A fitted model's guesses for materials that may not exist (not first-principles results).

ML-HSE06 run on amorphous Si75Al21Sr4 oxynitride with 26% N (remark: a learned potential made the glass) finished: estimated band gap including tail states = 4.76 eV
ML-r2SCAN+D3 run on amorphous Sb11Y4Se85 (remark: a learned potential made the glass) finished: estimated energy gap excluding band tails = 1.28 eV
ML-r2SCAN run on a-Ge₂₂.₆Sr₈.₁Ta₄.₆O₆₄.₇ (remark: a learned potential made the glass) finished: estimated band gap including tail states = 3.72 eV
ML-HSE06 run on a-GeSiSe (atomic ratio Ge:Si:Se = 12:4:84) (remark: a learned potential made the glass) finished: estimated energy gap excluding band tails = 2.37 eV
ML-HSE06 run on a-Al₁₅.₄Ta₁₀.₃Ge₈.₅O₆₅.₈ (remark: a learned potential made the glass) finished: estimated band gap including tail states = 4.93 eV
ML-r2SCAN run on a-Si₁₆.₈Al₁₂.₈Y₇O₆₃.₄ (remark: a learned potential made the glass) finished: estimated band gap including tail states = 4.58 eV
ML-r2SCAN+D3 run on a-Ge₂SbTe₇ (remark: a learned potential made the glass) finished: estimated energy gap excluding band tails = 0.91 eV
ML-r2SCAN run on a-Al₁₈.₁Si₁₄.₈La₄.₁O₆₃ (remark: a learned potential made the glass) finished: estimated band gap including tail states = 4.26 eV
ML-r2SCAN+D3 run on a-GeSiSbSeS (atomic ratio Ge:Si:Sb:Se:S = 9:19:13:25:34) (remark: a learned potential made the glass) finished: estimated energy gap excluding band tails = 2.01 eV
ML-r2SCAN run on amorphous Ni55Al37Sc8 oxide (remark: a learned potential made the glass) finished: estimated band gap including tail states = 3.20 eV
ML-r2SCAN run on a-Si₂₇.₇Sc₉.₇Y₁.₆O₃₈.₄N₂₂.₆ (remark: a learned potential made the glass) finished: estimated band gap including tail states = 3.18 eV
ML-r2SCAN run on a-Mg₂₈.₃Al₁₇.₄O₅₄.₃ (remark: a learned potential made the glass) finished: estimated band gap including tail states = 3.55 eV
ML-r2SCAN+D3 run on amorphous Ge27Se44S29 (remark: a learned potential made the glass) finished: estimated energy gap excluding band tails = 1.98 eV
ML-r2SCAN+D3 run on a-AsSbS (atomic ratio As:Sb:S = 7:25:68) (remark: a learned potential made the glass) finished: estimated energy gap excluding band tails = 1.59 eV
ML-r2SCAN+D3 run on a-GeTe₃ (remark: a learned potential made the glass) finished: estimated energy gap excluding band tails = 0.91 eV
ML-HSE06 run on a-Sr₂₃.₈Si₁₃.₆Ta₅.₁O₄₄.₈N₁₂.₆ (remark: a learned potential made the glass) finished: estimated band gap including tail states = 3.89 eV
ML-r2SCAN+D3 run on a-SiTeSe (atomic ratio Si:Te:Se = 29:30:41) (remark: a learned potential made the glass) finished: estimated energy gap excluding band tails = 1.77 eV
ML-r2SCAN run on a-Si₁₉.₃La₁₃Ti₄.₈O₅₃.₅N₉.₄ (remark: a learned potential made the glass) finished: estimated band gap including tail states = 2.75 eV
ML-r2SCAN run on a-La₂₂.₇Si₁₆.₄O₄₈.₇N₁₂.₂ (remark: a learned potential made the glass) finished: estimated band gap including tail states = 3.36 eV
ML-r2SCAN run on amorphous Ge84Ti16 oxide (remark: a learned potential made the glass) finished: estimated band gap including tail states = 3.68 eV
ML-r2SCAN run on a-Al₁₉.₂Sr₁₃.₆Si₇.₉Ta₃.₁O₃₇.₁N₁₉.₁ (remark: a learned potential made the glass) finished: estimated band gap including tail states = 2.93 eV
ML-r2SCAN run on a-Si₁₉.₇Mg₁₈.₉Sr₁.₆O₅₉.₈ (remark: a learned potential made the glass) finished: estimated band gap including tail states = 4.27 eV
ML-r2SCAN+D3 run on amorphous Ge20Sb14Si52S14 (remark: a learned potential made the glass) finished: estimated energy gap excluding band tails = 1.42 eV
ML-HSE06 run on a-Al₂₄.₆Ge₁₃.₇Sr₂O₄₅.₉N₁₃.₇ (remark: a learned potential made the glass) finished: estimated band gap including tail states = 3.94 eV
ML-HSE06 run on amorphous As82Sr18 oxide (remark: a learned potential made the glass) finished: estimated band gap including tail states = 4.30 eV
ML-r2SCAN+D3 run on a-GeAsTeSe (atomic ratio Ge:As:Te:Se = 38:7:41:14) (remark: a learned potential made the glass) finished: estimated energy gap excluding band tails = 1.04 eV
ML-HSE06 run on a-GeAsTeSe (atomic ratio Ge:As:Te:Se = 9:14:31:46) (remark: a learned potential made the glass) finished: estimated energy gap excluding band tails = 1.77 eV
ML-HSE06 run on a-GeSiTeSe (atomic ratio Ge:Si:Te:Se = 17:11:59:13) (remark: a learned potential made the glass) finished: estimated energy gap excluding band tails = 1.48 eV
ML-HSE06 run on a-AsSbTe (atomic ratio As:Sb:Te = 7:13:80) (remark: a learned potential made the glass) finished: estimated energy gap excluding band tails = 1.09 eV
ML-r2SCAN run on amorphous Ti52As48 oxynitride with 39% N (remark: a learned potential made the glass) finished: estimated band gap including tail states = 1.88 eV
ML-HSE06 run on a-Si₂₉.₅Al₇Y₂.₃O₃₇.₃N₂₃.₈ (remark: a learned potential made the glass) finished: estimated band gap including tail states = 4.53 eV
ML-HSE06 run on amorphous Ta39Sc35Si26 oxide (remark: a learned potential made the glass) finished: estimated band gap including tail states = 5.04 eV